The Ir_W + W_Ir antisite pair in WIrFeO6 (space group P4/mmm) (charge: 0) was studied in ML-r2SCAN meta-GGA, where its close anti-site pair energy equals 0.5 eV.
Within ML-DFT (PBEsol), CeMn5C4N2 (space group P21/m) is found to have an enthalpy of formation of -0.4 eV per atom.
Within ML-r2SCAN+rVV10 with HSE06 band edges, the cubic MgPd(100)/orthorhombic GdGaO3(100) interface (remark: this method failed a lab check; 4f levels left out) is found to have an n-type SBH of 1.9 eV.
Within ML-r2SCAN+rVV10, from the Fermi surface, Pt3TiSb5 (space group C222) is found to have a directionally averaged Drude plasma energy of 2.8 eV.
Within ML-r2SCAN meta-GGA, melt-quenched amorphous Co59B19Cr12Ta10 (remark: a learned potential made the glass) is found to have a ρ of 9.5 g cm⁻³.
Be3YP3 (space group R-3) was studied in ML-r2SCAN meta-GGA, where its average lattice thermal conductivity κ_L at 300 K without isotope scattering (Boltzmann transport equation, r2SCAN) equals 12 W m-1 K-1.
The (0001) surface plane of TaTi2C (space group P6_3/mmc) was studied in ML-r2SCAN meta-GGA, where its work function φ equals 4.6 eV.
Within ML-r2SCAN+D4, the (20-1) surface plane of Ge2AsP3 (space group C2/m) is found to have an ionization potential of 5.5 eV.
Within ML-r2SCAN meta-GGA, the (0001) surface of Ag6Zn3Al2 (space group R-3m) is found to have a γ_surf of 0.8 J/m^2.
Within ML-r2SCAN meta-GGA, YCO2F (space group Cmcm) (calculated at 300 K) is found to have an isotopically pure lattice thermal conductivity of 5 W m-1 K-1.
Within ML-r2SCAN meta-GGA, Sc2InN (space group R-3m) is found to have a direction-averaged coefficient of linear thermal expansion (CLTE) at 300 K of 10 ×10⁻⁶ K⁻¹.
the InAs1−xPx (x = 0.1875)/In0.8125Al0.125Ga0.0625As0.75Sb0.25 interface (substrate: InP(001)) was studied in ML-HSE06 + spin-orbit coupling (remark: this method failed a lab check), where its CBM of In0.8125Al0.125Ga0.0625As0.75Sb0.25 relative to InAs0.8125P0.1875 equals 0.2 eV.